Within ML-HSE06, Ni-site Fe in Ni₂SiO₆ (space group #162) (remark: further charges may be stable) is found to have a transition level ε(+/0) measured from the VBM of 0.71 eV. Within ML-r2SCAN with HSE06 band edges, a Br interstitial in calcium hydroxybromide (space group #62) (remark: further charges may be stable) is found to have a transition level ε(+/0) measured from the VBM of 2.06 eV. Within ML-HSE06, Ca-site La in CaAl₄S₇ (space group #31) (remark: further charges may be stable) is found to have a transition level ε(+/0) measured from the VBM of 3.63 eV. Within ML-HSE06, Zn vacancy in LiZn2HW2O9 (space group Fddd) (remark: further charges may be stable) is found to have a transition level ε(+/0) measured from the VBM of 1.10 eV. Interstitial S in ZnBe2S3 (space group Cc) was studied in ML-HSE06 (remark: further charges may be stable), where its transition level ε(+/0) measured from the VBM equals 0.68 eV. Si-site P in Ag₂HgSiS₄ (space group #31) was studied in ML-r2SCAN with HSE06 band edges (remark: further charges may be stable), where its transition level ε(+/0) measured from the VBM equals 1.63 eV. Within ML-HSE06, N-site C in Sr₅Ge₂N₆ (space group #15) (remark: further charges may be stable) is found to have a transition level ε(+/0) measured from the VBM of 0.32 eV. Sb-site Te in Mg₂SbN₃ (space group #36) was studied in ML-DD-RSH-CAM (remark: further charges may be stable), where its transition level ε(+/0) measured from the VBM equals 3.09 eV. Within ML-r2SCAN with HSE06 band edges, a Te interstitial in BaHgZn₃Te₅ (space group #198) (remark: further charges may be stable) is found to have a transition level ε(+/0) measured from the VBM of 0.44 eV. S-site F in zinc(II) sulfide (space group #156) was studied in ML-r2SCAN with HSE06 band edges (remark: further charges may be stable), where its transition level ε(+/0) measured from the VBM equals 2.75 eV. Within ML-r2SCAN with HSE06 band edges, Li on B's site in LiCdBO3 (space group P-6) (remark: further charges may be stable) is found to have a transition level ε(+/0) measured from the VBM of 1.03 eV. Ga-site Si in gallium mononitride (space group #216) was studied in ML-DD-RSH-CAM (remark: further charges may be stable), where its transition level ε(+/0) measured from the VBM equals 3.46 eV. La-site Mg in LaYSb₂O₈ (space group #82) was studied in ML-HSE06 (remark: further charges may be stable), where its transition level ε(+/0) measured from the VBM equals 0.63 eV. Interstitial Nb in ScNbO3 (space group Cmc21) was studied in ML-r2SCAN with HSE06 band edges (remark: further charges may be stable), where its transition level ε(+/0) measured from the VBM equals 1.19 eV. Within ML-r2SCAN+rVV10 with HSE06 band edges, S-site F in tungsten sulfide selenide (space group #187) (remark: further charges may be stable) is found to have a transition level ε(+/0) measured from the VBM of 0.53 eV. Sb-site O in NbRuSb (space group #216) was studied in ML-HSE06 (remark: further charges may be stable), where its transition level ε(+/0) measured from the VBM equals 0.26 eV.